Estimates, from a fitted model

# ML-estimated band gap [eV]; ML-estimated bulk modulus [gigapascals]
NaBiS₂O₈ | 4.00 46.9
Ba₂B₆H₄S₀.₃O₁₂.₇ | 5.87 43.1
Zn0.31Hg0.69Se | 0.50 55
ZnS₀.₀₅O₀.₉₅ | 3.15 136
Sc0.99Fe0.01Cl3 | 4.50 16.9
MgSe₃ | 1.62 33.1
C₀.₉₇N₀.₀₃ | 2.63 152
SrCaSO | 4.35 71
CuIr5O2N5H3 | 1.05 203
CsBr0.9F0.1O3 | 5.45 16.9
Rb₃Li₃Mo₂O₆F₆ | 4.31 33.5
CuSi₃P₃ | 1.40 83
SrYb2Se4 | 1.81 59
Sr₁.₈Ba₀.₂I₂O | 4.47 26.4
Na₃Cd₈Te₆As₃Se₈ | 1.53 29.4
LaFe₆O₉ | 1.03 158
CuBiNO | 0.93 97
CuHg₂AlSe₄ | 0.83 56
LaRbHgSe3 | 2.47 27.4
KIn₃O₅ (Pbam, orthorhombic) | 3.12 120
Na₀.₄₈In₀.₉₆Sn₁.₅₂O₄ (Pnma, orthorhombic) | 2.99 117
CuH₅As₂S | 2.63 19.8
Ba₂Sc₂Cu₆S₁₁ | 1.34 64
KSm₀.₉₈La₀.₀₂CuO₃ (C2/m, monoclinic) | 1.58 93